Surrogate-model predictions

Formula, Space group, System, Method, Remark, Result
zinc-blende CdTe, F-43m, Ag on the Cd site next to Na substituting for Cd, ML-estimated HSE06, -, "binding energy, neutral complex from neutral partners 0.17 eV"
zinc-blende AlAs, F-43m, 1NN complex of Si on the As sublattice with substitutional F on the As site, surrogate HSE06, shallow levels aren't counted, thermodynamic 0/-1 level above the valence band 1.27 eV
wurtzite GaN, -, F on N's site next to interstitial Li, surrogate HSE06, -, neutral binding energy 0.44 eV
α-Al2O3, -, interstitial H immediately neighbouring one Cd atom in place of a host Al atom, ML-HSE06, -, binding energy (positive if they attract) (Fermi level at the valence band's top) 0.14 eV
monoclinic HfO2, -, "nearest-neighbor pair of an extra, interstitial Fe atom and a F atom occupying an O site", ML-predicted HSE06, -, "energy lowering upon pairing, F_O(+1) + Fe_i(+3) → F_O–Fe_i(+4) -0.66 eV"
argutite (GeO2), -, Cd on Ge's site next to Cl on O's site, estimated HSE06, shallow levels aren't counted, ε(0/-1) referenced to the valence band edge 0.93 eV
MgO, Fm-3m, "Co atom at an interstitial site in charge state +2, rock-salt", ML-r2SCAN, -, migration energy 0.52 eV
TiO2, P42/mnm, "diffusing Mn interstitials, q = +3, rutile", ML-predicted r2SCAN, -, activation energy for migration 1.1 eV
GaSb, F-43m, "S migration by the interstitial mechanism, zinc-blende, charge 0", ML-predicted HSE06, -, kinetic barrier to long-range diffusion 0.9 eV
LiTaO3, R3c, "interstitial germanium diffusion, rhombohedral, charge 0", surrogate r2SCAN, -, hopping barrier for long-range diffusion 0.84 eV
monoclinic ZrO2, P21/c, C_O-O_i pair, surrogate HSE06, -, binding energy (Fermi level at the conduction band's bottom) -0.59 eV
tetragonal SrTiO3, -, Al_Ti-Cl_O pair, estimated HSE06, -, binding energy (positive if they attract) (Al_Ti(-1) + Cl_O(+1) → Al_Ti–Cl_O(0)) 0.27 eV
4H-SiC, -, B occupying one C site with a single Au atom replacing Si as its nearest neighbour, ML-HSE06, -, binding energy of the pair in charge state +1 1.67 eV
molybdenite (MoS2), P63/mmc, F_S-Lu_Mo complex, ML-estimated HSE06, -, binding energy for E_F pinned at mid-gap 1.15 eV
zinc-blende GaAs, -, substitutional In on the Ga sublattice next to P at an As site, ML-estimated HSE06, -, "complex binding energy, In_Ga(0) + P_As(0) → In_Ga–P_As(0) 0.07 eV"
ZnO, P63mc, "Nb_Zn with a neighbouring V_Zn carrying total charge -2, wurtzite", estimated r2SCAN, -, migration barrier 1.4 eV